Surrogate-model predictions (not calculations)

ML-r2SCAN gives Nb3ZnN (Cmcm) a ρ(300 K) of 60 micro-ohm cm.
ML-r2SCAN predicts that CaSc3Cu11Ge2 (I4/mmm) has a ρ(300 K) of 22.7 micro-ohm cm.
ML-r2SCAN gives Sr2IrW3AuC3 (P4/mmm) a ρ(300 K) of 25.9 micro-ohm cm.
ML-PBEsol gives InTaS2 (R3m) a ρ(300 K) of 55 micro-ohm cm.
ML-r2SCAN gives Ti4AuIn (Cmmm) a ρ(300 K) of 35.9 micro-ohm cm.
ML-r2SCAN gives Tm2VSnPdPt (P-62m) a ρ(300 K) of 96 micro-ohm cm.
ML-r2SCAN predicts that Ti3FeAl2N (Fd-3m) has a ρ(300 K) of 113 micro-ohm cm.
ML-PBEsol + SOC gives CaPt3Ni2 (P6/mmm) a ρ(300 K) of 20.3 micro-ohm cm.
ML-r2SCAN predicts that Hf3Cu2Zn (Fd-3m) has a ρ(300 K) of 202 micro-ohm cm.
ML-r2SCAN gives Fe3Re2Ni3 (P-3m1) a ρ(300 K) of 47 micro-ohm cm.
ML-r2SCAN predicts that Mg3Pd (Pm-3m) has a ρ(300 K) of 6.4 micro-ohm cm.
ML-PBEsol + SOC gives Sr8FeCu4Pt3 (Ama2) a ρ(300 K) of 57 micro-ohm cm.